{"compound": "RhTi on amorphous HfO2 with 4.5 O/nm² between them", "method": "ML-r²SCAN", "remark": "a learned potential made the glass", "W_sep (unrelaxed) [J m-2]": 3.78}
{"compound": "SiO₂–Sc₂O₃–ZrO₂ glass (59.6 mol% SiO₂, 17 mol% Sc₂O₃, 23.4 mol% ZrO₂)", "method": "ML-r²SCAN", "remark": "a learned potential made the glass", "predicted Eg including tail states [eV]": 4.19}
{"compound": "rhombohedral BeCN₂", "space_group": "R3̄m", "system": "neutral Be vacancy, beryllium chemical potential at its upper limit", "method": "ML-r²SCAN", "ΔEf [eV]": 4.26}
{"compound": "tetragonal Hf₃Mn₂Mg", "space_group": "P4/mmm", "method": "ML-r²SCAN", "rigidity modulus [GPa]": 53}
{"compound": "GaAs/Al0.75Ga0.25As0.0625Sb0.9375 on GaSb(001)", "method": "ML-HSE06 with spin–orbit coupling", "remark": "this method failed a lab check", "conduction band discontinuity ΔEc (positive if higher in Al₀.₇₅Ga₀.₂₅As₀.₀₆₂₅Sb₀.₉₃₇₅) [eV]": 1.21}
{"compound": "orthorhombic YZn₄Ge₂", "space_group": "Cmc2₁", "method": "ML-r²SCAN", "plasma energy ħω_p [eV]": 3.93}
{"compound": "Ca₂SnO₄ (111) on an AlInAs₂ (100) [zincblende (110)] substrate", "method": "ML-r²SCAN+rVV10 with HSE06 band edges", "valence band discontinuity ΔEv (positive if higher in Ca₂SnO₄) [eV]": -2.67}
{"compound": "tetragonal Pt₂In₃Al", "space_group": "P4̄m2", "method": "ML-r²SCAN", "plasma energy ħω_p [eV]": 7.31}
{"compound": "orthorhombic Sb", "space_group": "Cmce", "system": "dilute Al impurity", "method": "ML-r²SCAN+rVV10", "solution energy relative to the elemental solute [eV]": 0.27}
{"compound": "orthorhombic CsMoTcO₇", "space_group": "Pmn2₁", "method": "ML-HSE06", "ε_inf": 3.18}
{"compound": "Nb₂O₅–PbO glass (58.7 mol% Nb₂O₅, 41.3 mol% PbO)", "method": "ML-r²SCAN with HSE06's shift", "remark": "a learned potential made the glass; this method failed a lab check", "predicted optical band gap Eg from the Tauc plot [eV]": 3.95}
{"compound": "rhombohedral Ba₂PbHfO₆", "space_group": "R3̄", "system": "neutral O vacancy, oxygen chemical potential at its upper limit", "method": "ML-r²SCAN", "ΔEf [eV]": 3.01}